# Approximate values from a learned model

crystal & method & remark & result \\
\hline
cubic LaAlO$_{3}$(110)/orthorhombic Bi$_{2}$Al$_{4}$O$_{9}$(010) heterojunction & ML-r²SCAN+rVV10 with HSE06 band edges & - & VBM of LaAlO$_{3}$ relative to Bi$_{2}$Al$_{4}$O$_{9}$ -0.03 eV \\
triclinic Ca$_{2}$V$_{2}$O$_{7}$(101)/monoclinic Ba$_{2}$Bi$_{2}$O$_{5}$(10-1) heterojunction & ML-r²SCAN+rVV10 with HSE06 band edges & - & VBM of Ca$_{2}$V$_{2}$O$_{7}$ relative to Ba$_{2}$Bi$_{2}$O$_{5}$ -1.94 eV \\
Pbam Bi2Al4O9(100) on I-42d MgGeAs2(101) & ML-r²SCAN+rVV10 with HSE06 band edges & - & VBM of Bi$_{2}$Al$_{4}$O$_{9}$ relative to MgGeAs$_{2}$ -2.04 eV \\
F-43m InP(110) on F-43m SiC(110) & ML-r²SCAN+rVV10 with HSE06 band edges & - & VBM of InP relative to SiC 0.68 eV \\
rhombohedral TlBiS$_{2}$(01-12)/hexagonal CdSe(10-10) heterojunction & ML-r²SCAN+rVV10 with HSE06 band edges & - & VBM of TlBiS$_{2}$ relative to CdSe 0.61 eV \\
cubic ScN(100)/tetragonal CaWO$_{4}$(001) heterojunction & ML-r²SCAN+rVV10 with HSE06 band edges & - & VBM of ScN relative to CaWO$_{4}$ 4.10 eV \\
F-43m BeS(110) on Fd-3m Si(111), fit 3 & ML-r²SCAN+rVV10 with HSE06 band edges & - & VBM of BeS relative to Si -2.34 eV \\
cubic SrO(100)/cubic CdS(110) heterojunction & ML-r²SCAN+rVV10 with HSE06 band edges & - & VBM of SrO relative to CdS -0.30 eV \\
AlAs(111)A with a Tl₂PtCl₆(100) overlayer & ML-r²SCAN+rVV10 with HSE06 band edges & - & VBM of Tl$_{2}$PtCl$_{6}$ relative to AlAs -1.53 eV \\
trigonal Ag$_{2}$BaS$_{2}$(0001)/trigonal BiPO$_{4}$(0001) heterojunction & ML-r²SCAN+rVV10 with HSE06 band edges & - & VBM of Ag$_{2}$BaS$_{2}$ relative to BiPO$_{4}$ 1.77 eV \\
Fmmm Rb2P3(111) on Fm-3m Na2O(110) & ML-r²SCAN+rVV10 with HSE06 band edges & - & VBM of Rb$_{2}$P$_{3}$ relative to Na$_{2}$O 1.84 eV \\
orthorhombic FeSi$_{2}$(201)/tetragonal BAsO$_{4}$(100) heterojunction & ML-r²SCAN+rVV10 with HSE06 band edges & - & VBM of FeSi$_{2}$ relative to BAsO$_{4}$ 4.73 eV \\
cubic ZnRh$_{2}$O$_{4}$(111)/cubic AlSb(111)B heterojunction & ML-r²SCAN+rVV10 with HSE06 band edges & - & VBM of ZnRh$_{2}$O$_{4}$ relative to AlSb -1.52 eV \\
cubic ZnTe(100)/orthorhombic RuAl$_{2}$(111) heterojunction & ML-r²SCAN+rVV10 with HSE06 band edges & - & VBM of ZnTe relative to RuAl$_{2}$ -1.07 eV \\
cubic Mg$_{3}$NF$_{3}$(100)/cubic SnF$_{3}$(110) heterojunction & ML-r²SCAN+rVV10 with HSE06 band edges & - & VBM of Mg$_{3}$NF$_{3}$ relative to SnF$_{3}$ 0.58 eV \\
P63/mmc CaIn2P2(0001) on Ibam Ba2ZnSb2(011), fit 2 & ML-r²SCAN+rVV10 with HSE06 band edges & - & VBM of CaIn$_{2}$P$_{2}$ relative to Ba$_{2}$ZnSb$_{2}$ 0.10 eV \\
cubic LiZnN(110)/cubic SiC$_{2}$N$_{4}$(110) heterojunction & ML-r²SCAN+rVV10 with HSE06 band edges & - & VBM of LiZnN relative to SiC$_{2}$N$_{4}$ 2.21 eV \\
I4/mmm Cs2HgO2(001) on F-43m SiGe(110) & ML-r²SCAN+rVV10 with HSE06 band edges & - & VBM of Cs$_{2}$HgO$_{2}$ relative to SiGe -0.38 eV \\
Ibam SiS2(100) on Fm-3m SrO(100) & ML-r²SCAN+rVV10 with HSE06 band edges & - & VBM of SiS$_{2}$ relative to SrO -2.02 eV \\
P21/m HfS3(001) on Pnma YAlO3(100), fit 2 & ML-r²SCAN+rVV10 with HSE06 band edges & - & VBM of HfS$_{3}$ relative to YAlO$_{3}$ 0.98 eV \\
tetragonal NdOBr(001)/orthorhombic Sr$_{2}$Ta$_{2}$O$_{7}$(010) heterojunction & ML-r²SCAN+rVV10 with HSE06 band edges & 4f levels left out & VBM of NdOBr relative to Sr$_{2}$Ta$_{2}$O$_{7}$ -0.28 eV \\
Cmc21 Cs2Se3(010) on F-43m GaAs(111)B, fit 2 & ML-r²SCAN+rVV10 with HSE06 band edges & - & VBM of Cs$_{2}$Se$_{3}$ relative to GaAs -1.01 eV \\
tetragonal InGaAs$_{2}$(001) [zincblende (100)]/trigonal MgAl$_{2}$C$_{2}$(10-11) heterojunction & ML-r²SCAN+rVV10 with HSE06 band edges & - & VBM of InGaAs$_{2}$ relative to MgAl$_{2}$C$_{2}$ 0.16 eV \\
P-62m SrAs(10-10) on P-4m2 Si3Ge(112) [diamond structure (110)] & ML-r²SCAN+rVV10 with HSE06 band edges & - & VBM of SrAs relative to Si$_{3}$Ge -0.29 eV \\
orthorhombic NaMgF$_{3}$(101)/tetragonal HfSiO$_{4}$(101) heterojunction & ML-r²SCAN+rVV10 with HSE06 band edges & - & VBM of NaMgF$_{3}$ relative to HfSiO$_{4}$ -2.52 eV \\
R-3c LaAlO3(01-12) on P-3m1 Ag2BaS2(0001) & ML-r²SCAN+rVV10 with HSE06 band edges & - & VBM of LaAlO$_{3}$ relative to Ag$_{2}$BaS$_{2}$ -0.84 eV \\
orthorhombic K$_{2}$S$_{3}$(010)/cubic NaBr(110) heterojunction & ML-r²SCAN+rVV10 with HSE06 band edges & - & VBM of K$_{2}$S$_{3}$ relative to NaBr 2.08 eV \\
cubic KBr(100)/orthorhombic BaTiO$_{3}$(100) heterojunction & ML-r²SCAN+rVV10 with HSE06 band edges & - & VBM of KBr relative to BaTiO$_{3}$ 0.74 eV \\
cubic GeTe(110)/orthorhombic PbZrO$_{3}$(001) heterojunction & ML-r²SCAN+rVV10 with HSE06 band edges & - & VBM of GeTe relative to PbZrO$_{3}$ 2.59 eV \\
cubic BaSnO$_{3}$(100)/orthorhombic Si$_{2}$CN$_{4}$(100) heterojunction & ML-r²SCAN+rVV10 with HSE06 band edges & - & VBM of BaSnO$_{3}$ relative to Si$_{2}$CN$_{4}$ -0.84 eV \\
tetragonal WO$_{3}$(001)/orthorhombic Sr$_{2}$GeSe$_{4}$(100) heterojunction & ML-r²SCAN+rVV10 with HSE06 band edges & - & VBM of WO$_{3}$ relative to Sr$_{2}$GeSe$_{4}$ -1.88 eV \\
cubic GaSb(110)/tetragonal MgSb$_{2}$O$_{6}$(100) heterojunction & ML-r²SCAN+rVV10 with HSE06 band edges & - & VBM of GaSb relative to MgSb$_{2}$O$_{6}$ 3.31 eV \\